Calculated results with some random noise added

When S on O's site next to S on O's site in β-Ga2O3 (space group C2/m) is calculated with approximate HSE06 (remark: S_O–S_O(+4) may not be converged; the host may rearrange around S_O–S_O(+4)), the pair binding energy ((S_{O}–S_{O})^{+4} from S_{O}^{+2} + S_{O}^{+2}, energy cost of separating the pair) is -1.14 eV.
We ran approximate HSE06 on the Ge–Ge complex (Ge_{In}–Ge_{In}) in bixbyite In2O3 and found that its pair binding energy (Fermi level at the host's own trapped hole's level, energy cost of separating the pair) is -0.66 eV.
We ran approximate HSE06 on Ba on Hf's site next to La on Hf's site in monoclinic HfO2 (space group P21/c) (remark: the host may rearrange around Ba_Hf–La_Hf(0); the host may rearrange around Ba_Hf–La_Hf(-1)) and found that its (0/−1) defect level above the top of the valence band is 0.76 eV.
We ran approximate HSE06 on the B–Mg complex (B_{Ga}–Mg_{Ga}) in wurtzite GaN and found that its pair binding energy ((B_{Ga}–Mg_{Ga})^{0} from B_{Ga}^{0} + Mg_{Ga}^{0}, energy cost of separating the pair) is 0.52 eV.
We ran approximate HSE06 on the vacancy–vacancy complex (V_{Hf}–V_{O}) in HfSiO4 (space group I41/amd) (remark: the host may rearrange around v_Hf–v_O(+2)) and found that its pair binding energy ((V_{Hf}–V_{O})^{+2} from V_{Hf}^{0} + V_{O}^{+2}, energy cost of separating the pair) is 1.44 eV.
When the Zn–F complex (Zn_{Si}–F_{i}) in c-Si is calculated with approximate HSE06, the (+1/0) defect level above the top of the valence band is 0.08 eV.
When the Si–O complex (Si_{La}–O_{i}) in hexagonal La2O3 (space group P-3m1) is calculated with approximate HSE06 (remark: the host may rearrange around Si_La–O_i(-3)), the pair binding energy ((Si_{La}–O_{i})^{-3} from Si_{La}^{-1} + O_{i}^{-2}, energy cost of separating the pair) is 0.61 eV.
We ran approximate r2SCAN on migration of the Co interstitial in MgO (space group Fm-3m) (rock-salt, neutral, unpaired electrons: 1) and found that its migration barrier for 3D diffusion is 0.25 eV.
When V_{Ti}-mediated Zr_{Ti} diffusion in TiO2 (space group P42/mnm) (rutile, -4 charge state) is calculated with approximate r2SCAN, the migration energy barrier along the [0 0 1] direction is 2.34 eV.
We ran approximate HSE06 on the C–vacancy complex (C_{Si}–V_{Si}) in β-Si3N4 (remark: C_Si–v_Si(+1) can rearrange into a lower defect; the host may rearrange around C_Si–v_Si(+1); C_Si–v_Si can rearrange into a lower defect) and found that its (+1/0) defect level above the top of the valence band is 1 eV.
We ran approximate HSE06 on C-site P paired with Si-site vanadium in 4H-SiC (space group P63mc) and found that its pair binding energy ((P_{C}–vanadium_{Si})^{+1} from P_{C}^{+1} + vanadium_{Si}^{0}, energy cost of separating the pair) is 1.06 eV.
We ran approximate HSE06 on N on O's site next to Si on Al's site in rhombohedral LaAlO3 (space group R-3c) and found that its (+4/+1) defect level above the top of the valence band is 1.8 eV.
When the Hf–Zn complex (Hf_{Al}–Zn_{Al}) in wurtzite AlN is calculated with approximate HSE06, the (0/−1) defect level above the top of the valence band is 5.5 eV.
We ran approximate HSE06 on Cl on O's site next to interstitial O in monoclinic ZrO2 (space group P21/c) (remark: Cl_O–O_i(+3) has rearranged away from the named sites) and found that its (+3/+1) defect level below the bottom of the conduction band is 4.03 eV.
When migration of the Mo interstitial in GeO2 (space group P42/mnm) (rutile, +5 charge state, unpaired electrons: 1) is calculated with approximate HSE06 (remark: r2SCAN's barrier changed by +0.49 eV from the smaller supercell to the larger, so it may not be converged in the cell's size), the migration energy barrier along the [0 1 0] direction is 2.22 eV.
When the N–N complex (N_{O}–N_{O}) in InGaZnO4 (space group P2/m) (ordered arrangement of the alloy atoms) is calculated with approximate HSE06 (remark: N_O–N_O(+4) can rearrange into a lower defect; N_O–N_O(+4) may not be converged; N_O–N_O(+3) may not be converged), the (+4/+3) defect level above the top of the valence band is 0.99 eV.